ML-r²SCAN shifted to the HSE06 gap gives NiB₃O₆H (Pna2₁) a birefringence in the long-wavelength limit of 0.04.

ML-r²SCAN+U shifted to the HSE06 gap predicts that ZrCo₃O₅ (P2₁/c) has a birefringence in the long-wavelength limit of 0.07.

ML-r²SCAN+rVV10 shifted to the HSE06 gap predicts that OsK₂I₄Cl₂ (C2/m) has a birefringence in the long-wavelength limit of 0.22.

ML-r²SCAN+rVV10 shifted to the HSE06 gap gives Zn₂Na₃Cs₃Br₁₀ (Pnma) a birefringence in the long-wavelength limit of 0.009.

ML-r²SCAN+rVV10 shifted to the HSE06 gap predicts that Zr2Te2W2Se2O13 (Pnma) has a birefringence in the long-wavelength limit of 0.13.

ML-r²SCAN+rVV10 shifted to the HSE06 gap gives MgHgNa₂F₆ (R3) a birefringence in the long-wavelength limit of 0.007.

ML-r²SCAN+U shifted to the HSE06 gap gives MnP₄O₁₂ (P2₁) a birefringence in the long-wavelength limit of 0.09.

ML-r²SCAN shifted to the HSE06 gap gives Al₂SrF₈ (C2/m) a birefringence in the long-wavelength limit of 0.012.

ML-r²SCAN shifted to the HSE06 gap gives TaAlSrO₅ (C2/c) a birefringence in the long-wavelength limit of 0.04.

ML-r²SCAN shifted to the HSE06 gap gives ReNa₃Cs₂O₆ (C2/m) a birefringence in the long-wavelength limit of 0.03.

ML-r²SCAN+rVV10 shifted to the HSE06 gap gives C₁₇H₁₃BrO₂Se (P-1) a birefringence in the long-wavelength limit of 0.3.

ML-r²SCAN shifted to the HSE06 gap predicts that NaLiMgS2 (I-4m2) has a birefringence in the long-wavelength limit of 0.013.

ML-r²SCAN+U shifted to the HSE06 gap predicts that MgCoIr₂V₃P₆O₂₄ (P1) has a birefringence in the long-wavelength limit of 0.16.

ML-r²SCAN shifted to the HSE06 gap+SOC predicts that LuNa₄Si₂S₆ (C2) has a birefringence in the long-wavelength limit of 0.09.

ML-r²SCAN shifted to the HSE06 gap predicts that CaGeP₂ (I4₁) has a birefringence in the long-wavelength limit of 0.14.

ML-r²SCAN+rVV10 shifted to the HSE06 gap gives K2OsBr4Cl2 (C2/m) a birefringence in the long-wavelength limit of 0.12.

ML-r²SCAN shifted to the HSE06 gap predicts that NbSr₃LiO₆ (R-3c) has a birefringence in the long-wavelength limit of 0.010.

ML-r²SCAN shifted to the HSE06 gap predicts that CaPuTi3Fe4O15 (P-1) has a birefringence in the long-wavelength limit of 0.10.

ML-r²SCAN shifted to the HSE06 gap predicts that Rb3Cd2F7 (I4/mmm) has a birefringence in the long-wavelength limit of 0.0018.

ML-r²SCAN shifted to the HSE06 gap predicts that PdNa₂H₄ (I4/mmm) has a birefringence in the long-wavelength limit of 0.05.

ML-r²SCAN+rVV10 shifted to the HSE06 gap predicts that MgSr₂O₂Br₂ (I4/mmm) has a birefringence in the long-wavelength limit of 0.015.

ML-r²SCAN+rVV10 shifted to the HSE06 gap gives Ca₂OBrCl (C2/m) a birefringence in the long-wavelength limit of 0.03.

ML-r²SCAN shifted to the HSE06 gap gives ScErO₃ (P-1) a birefringence in the long-wavelength limit of 0.06.

ML-r²SCAN+rVV10 shifted to the HSE06 gap gives CeRbGeS₄ (P2₁) a birefringence in the long-wavelength limit of 0.09.